For Be3P2: ML-estimated elastic constant C44 ≈ 80 gigapascals